formula  method  remark  ideal work of separation (W_sep) [J/m²]
I41/a NbO2(101) on P4mm BaTiO3(110)  ML-r2SCAN+rVV10  this method failed a lab check  1.68